| formula | symmetry | functional | result |
|---|---|---|---|
| Sr3TaO5 | R3 | ML-DFT-r2SCAN | crystal binding energy relative to isolated atoms 6.12 eV atom⁻¹ |
| HfTi5S5 | C2/m | ML-DFT-r2SCAN | stiffness coefficient c66 74.0 GPa |
| Al2Fe14Co | C2/m | ML-DFT-r2SCAN | Poisson's ratio (μ) 0.307 |
| YCdBiTe2O2 | Pmm2 | ML-r²SCAN+rVV10 | inverse volume compressibility 54 GPa |